{"formula": "triclinic Sn(PO4)F", "sg": "P-1", "xc": "ML-DFT-HSE06", "clamped-ion dielectric permittivity ε(∞)": 2.66}